Every entry in this file is a machine-learned estimate of what the listed functional would return, not a calculated or measured result. Some random noise has been added.

With the estimated DFT-HSE06 functional, the binding energy (cost of moving the two defects far apart, all species neutral) for a single C atom replacing Se and a single S atom replacing Se side by side in WSe2 monolayer works out to 0.3 eV.
Here the binding energy of the complex (neutral defects, energy cost of separating the pair) for interstitial Sc next to interstitial W in HfZrO4 (Pc, an ordered alloy) is given by estimated DFT-HSE06 as 0.24 eV.
Applied to P on O's site next to interstitial Pt in alpha-quartz GeO2 (P3121), estimated DFT-HSE06 gives the binding energy (positive if they attract) (between neutral defects) as 4.6 eV.
The estimated DFT-HSE06 functional places the binding energy (positive if they attract) (between neutral defects) for the C_Ce-Ga_Ce associate in ceria (cerium dioxide) (#225) at about 2.1 eV.
The estimated DFT-HSE06 prediction for the E_b (neutral defects, positive = bound) of Mo on Cu's site next to interstitial Cl in Cu2O (Pn-3m) is 2.27 eV.
Property: pairing energy (positive if bound) for neutral pair from neutral constituents; system: a defect pair of the Zn interstitial and the N interstitial in A-La2O3; estimated DFT-HSE06 value: about 4.0 eV.
The estimated DFT-HSE06 binding energy (positive if they attract) (between neutral defects) for a phosphorus–tantalum defect pair (P_N–Ta_Al) in wurtzite aluminium nitride (P6_3mc) is about 0.93 eV.
Estimated DFT-HSE06 predicts the binding energy (positive if they attract) (between neutral defects) for W-site Li next to a H interstitial defect in 2H-tungsten disulfide (P6_3/mmc) to be 1.9 eV.
The pair binding energy for neutral pair from neutral constituents (> 0 is attractive) obtained with estimated DFT-HSE06 for chromium at an interstitial site complexed with antimony on the oxygen site in ceria (CeO₂) (Fm3̄m) is 2.04 eV.
Our estimated DFT-HSE06 estimate of the pairing energy (neutral pair from neutral constituents, positive = bound) for the gallium vacancy neighboring interstitial ruthenium (V(Ga)–Ru(i)) in GaSb is 2.8 eV.
